Surrogate-model predictions

formula & method & remark & result \\
\hline
tetragonal AgAuF$_{4}$ (110) covered by cubic Rb$_{2}$Se (110) & ML-predicted r2SCAN+rVV10 & - & ideal work of separation (W$_{sep}$) 1.2 J/m^2 \\
tetragonal NbP (001) covered by cubic SrMg (110) & ML-predicted r2SCAN+rVV10 & - & ideal work of separation (W$_{sep}$) 2.38 J/m^2 \\
hexagonal TaB$_{2}$ (10-11) covered by cubic LaNi$_{2}$ (110) & ML-predicted r2SCAN+rVV10 & - & ideal work of separation (W$_{sep}$) 3.18 J/m^2 \\
CsCl-type TbMg (100) covered by TaN (10-10) [P-6m2] & ML-predicted r2SCAN+rVV10 & - & ideal work of separation (W$_{sep}$) 2.99 J/m^2 \\
cubic Ag$_{2}$O (100) covered by orthorhombic CaSc$_{2}$O$_{4}$ (001) & ML-predicted r2SCAN+rVV10 & - & ideal work of separation (W$_{sep}$) 1.61 J/m^2 \\
Pm-3m MgAu(111) on R-3m Ba2NF(01-12) & ML-predicted r2SCAN+rVV10 & this method failed a lab check: work of separation & ideal work of separation (W$_{sep}$) 0.72 J/m^2 \\
tetragonal InGaP$_{2}$ (100) [zincblende (110)] covered by cubic ScPt$_{3}$ (100) & ML-predicted r2SCAN+rVV10 & this method failed a lab check: work of separation & ideal work of separation (W$_{sep}$) 2.8 J/m^2 \\
P4/mbm V3B2(201) on Cmcm NbB(010) & ML-predicted r2SCAN+rVV10 & - & ideal work of separation (W$_{sep}$) 4.89 J/m^2 \\
orthorhombic BaPd (010) covered by monoclinic NbSe$_{3}$ (001) & ML-predicted r2SCAN+rVV10 & - & ideal work of separation (W$_{sep}$) 1.25 J/m^2 \\
Fe (110)–WO$_{2}$ (100) interface & ML-predicted r2SCAN+rVV10 & this method has passed no lab check, and failed one on pairs that react & separation work 2.57 J/m^2 \\
monoclinic Sr$_{2}$B$_{2}$O$_{5}$ (001) covered by orthorhombic LaGaO$_{3}$ (001) & ML-predicted r2SCAN+rVV10 & - & ideal work of separation (W$_{sep}$) 1.29 J/m^2 \\
cubic Ge (110) covered by cubic TmAu (110) & ML-predicted r2SCAN+rVV10 & this method failed a lab check: work of separation & ideal work of separation (W$_{sep}$) 2.28 J/m^2 \\
cubic YIr$_{2}$ (100) covered by fluorite-type PtIn$_{2}$ (111) & ML-predicted r2SCAN+rVV10 & - & ideal work of separation (W$_{sep}$) 2.49 J/m^2 \\
Nowotny–Juza LiZnN (110) covered by orthorhombic MoGe$_{2}$ (001) & ML-predicted r2SCAN+rVV10 & this method failed a lab check: work of separation & ideal work of separation (W$_{sep}$) 1.98 J/m^2 \\
Zn (0001)–PtSi (210) interface & ML-predicted r2SCAN+rVV10 & this method has passed no lab check, and failed one on pairs that react & separation work 1.72 J/m^2 \\
Fm-3m Cs2SnCl6(100) on Fm-3m SrTe(100) & ML-predicted r2SCAN+rVV10 & - & ideal work of separation (W$_{sep}$) 0.19 J/m^2 \\
tetragonal WSi$_{2}$ (001) covered by monoclinic NbSb$_{2}$ (20-1) & ML-predicted r2SCAN+rVV10 & - & ideal work of separation (W$_{sep}$) 1.77 J/m^2 \\
rhombohedral LaCuO$_{2}$ (11-20) covered by rhombohedral Sb (0001) & ML-predicted r2SCAN+rVV10 & this method failed a lab check: work of separation & ideal work of separation (W$_{sep}$) 0.41 J/m^2 \\
rhombohedral KSmS$_{2}$ (0001) covered by orthorhombic Cu$_{3}$AsS$_{4}$ (010) & ML-predicted r2SCAN+rVV10 & - & ideal work of separation (W$_{sep}$) 0.26 J/m^2 \\
tetragonal BaSe$_{3}$ (001) covered by cubic CaO (100) & ML-predicted r2SCAN+rVV10 & - & ideal work of separation (W$_{sep}$) 0.4 J/m^2 \\
orthorhombic SrGa$_{2}$Te$_{4}$ (010) covered by hexagonal Be (0001) & ML-predicted r2SCAN+rVV10 & this method failed a lab check: work of separation & ideal work of separation (W$_{sep}$) 0.49 J/m^2 \\
trigonal CaSb$_{2}$O$_{6}$ (10-11) covered by monoclinic TaTe$_{2}$ (20-1) & ML-predicted r2SCAN+rVV10 & this method failed a lab check: work of separation & ideal work of separation (W$_{sep}$) 0.32 J/m^2 \\
Pd (111)–HfSi$_{2}$ (111) interface & ML-predicted r2SCAN+rVV10 & this method has passed no lab check, and failed one on pairs that react & separation work 4.27 J/m^2 \\
trigonal BaMg$_{2}$P$_{2}$ (0001) covered by chalcopyrite CuAlTe$_{2}$ (110) & ML-predicted r2SCAN+rVV10 & - & ideal work of separation (W$_{sep}$) 0.63 J/m^2 \\
C54 RuAl$_{2}$ (111) covered by bixbyite-type Pr$_{2}$O$_{3}$ (110) & ML-predicted r2SCAN+rVV10 & - & ideal work of separation (W$_{sep}$) 1.75 J/m^2 \\
loellingite FeAs$_{2}$ (101) covered by cubic CsAu (100) & ML-predicted r2SCAN+rVV10 & - & ideal work of separation (W$_{sep}$) 0.95 J/m^2 \\
tetragonal Mo$_{5}$Ge$_{3}$ (110) covered by face-centered cubic Pt (110) & ML-predicted r2SCAN+rVV10 & - & ideal work of separation (W$_{sep}$) 4.47 J/m^2 \\
cubic PbS (111) covered by cubic PrN (100) & ML-predicted r2SCAN+rVV10 & - & ideal work of separation (W$_{sep}$) 0.44 J/m^2 \\
tetragonal LaOCl (001) covered by orthorhombic ZnSb (010) & ML-predicted r2SCAN+rVV10 & - & ideal work of separation (W$_{sep}$) 0.18 J/m^2 \\
La(111) on LiTaO3(11−20) (lithium niobate structure) & ML-predicted r2SCAN+rVV10 & this method failed a lab check: a work of adhesion's change between two substrates & separation work 1.8 J/m^2 \\
Ga (010)–N-terminated ε-TaN-structured TaN (11−21) interface & ML-predicted r2SCAN+rVV10 & this method has passed no lab check, and failed one on pairs that react & separation work 2 J/m^2 \\
B1 LaBi (100) covered by monoclinic TaS$_{3}$ (10-2) & ML-predicted r2SCAN+rVV10 & - & ideal work of separation (W$_{sep}$) 0.71 J/m^2 \\